ML-r2SCAN meta-GGA predicts that SiTi on amorphous Al2O3 (remark: a learned potential made the glass) has a unrelaxed work of separation of 1.7 J/m². ML-r²SCAN+rVV10 with HSE06 band edges predicts that a BaAl2Te4(100)/GeAsSe(001) stack has a valence offset (film less substrate) of 0.3 eV. ML-r²SCAN0 gives Sr2PoO (R-3m) (remark: without LO-TO splitting) a highest zone-center phonon of 347 cm⁻¹. ML-r²SCAN+rVV10 with HSE06 band edges predicts that I-42d AgAlSe2(110) on I41/amd HfSiO4(100) has a valence offset (film less substrate) of 3.5 eV. ML-r2SCAN meta-GGA predicts that Ga and Au on each other's sites in Sc4Au3Ga (R-3m) (charge: 0) has an energy to exchange two nearby atoms of 0.0 eV. ML-r²SCAN+rVV10 predicts that NiAl(110) on TiO2(100) (rutile structure) (remark: this method failed a lab check) has a work of separation of 0.8 J/m². ML-r²SCAN+rVV10 predicts that a Rh(110) contact to ML BiOBr has a unrelaxed work of separation of 0.8 J/m². ML-r2SCAN meta-GGA predicts that TiZnCd5Au2Se2S7 (Fmm2) (at 300 K) has an isotopically pure lattice thermal conductivity of 0.6 W/(m K). ML-r²SCAN+rVV10 predicts that Si0.83Zr0.17O0.396N1.07 glass (remark: a learned potential made the glass) has a density of 3.4 g/cm³. ML-r²SCAN+rVV10 predicts that Cmc21 SrBi2Ta2O9(100) on R-3m NaRhO2(10-14) (remark: this method failed a lab check) has a work of separation of 1.5 J/m². ML-r²SCAN+rVV10 gives Sr2InSbS5 (Cmc2_1) a predicted band gap of 1.5 eV. ML-r2SCAN meta-GGA predicts that BaSr2SnF8 (I4/mmm) has a predicted band gap of 4.7 eV.